At the ML-r2SCAN level, W6PtAu in Pm-3, no. 200 shows a ρλ of 12.6 ×10⁻¹⁶ Ω m².

According to ML-r2SCAN, WPt6Zn in P4/mmm, no. 123 has a ρλ of 22.4 ×10⁻¹⁶ Ω m².

According to ML-r2SCAN, U2Ir4BSi3 in P-4m2, no. 115 has a ρλ of 29.3 ×10⁻¹⁶ Ω m².

According to ML-r2SCAN+rVV10, CsPdPaTe3 in P21/m has a ρλ of 127 ×10⁻¹⁶ Ω m².

According to ML-r2SCAN, Sr2Mg7In3Ag2 in R-3m has a ρλ of 23.3 ×10⁻¹⁶ Ω m².

According to ML-r2SCAN, ScRhAuO3 in C2/m has a ρλ of 37.4 ×10⁻¹⁶ Ω m².

According to ML-r2SCAN, Sr6CuSn2 in Pnnm, no. 58 has a ρλ of 89 ×10⁻¹⁶ Ω m².

According to ML-r2SCAN, RhTi2Se4 in C2/m, no. 12 has a ρλ of 23.7 ×10⁻¹⁶ Ω m².

At the ML-r2SCAN level, ordered LaIn0.5Ga0.5 in P4/mmm, no. 123 shows a ρλ of 25.2 ×10⁻¹⁶ Ω m².

At the ML-r2SCAN level, TiP4 in C2/c shows a ρλ of 31.0 ×10⁻¹⁶ Ω m².

According to ML-r2SCAN, Nb4AlNiSe9 in Immm, no. 71 has a ρλ of 60.3 ×10⁻¹⁶ Ω m².

At the ML-r2SCAN+rVV10 level, Ge3SbN6 in P21/m, no. 11 shows a ρλ of 78 ×10⁻¹⁶ Ω m².

According to ML-r2SCAN, Sr2SbH6 in I4/mmm, no. 139 has a ρλ of 42.1 ×10⁻¹⁶ Ω m².

According to ML-r2SCAN, NbPtSi in P21/m, no. 11 has a ρλ of 20.0 ×10⁻¹⁶ Ω m².

According to ML-r2SCAN, RhBa2Sn in Cmcm, no. 63 has a ρλ of 29.1 ×10⁻¹⁶ Ω m².

According to ML-r2SCAN, MgTi2Rh2Ir2Al in P-4m2, no. 115 has a ρλ of 16.9 ×10⁻¹⁶ Ω m².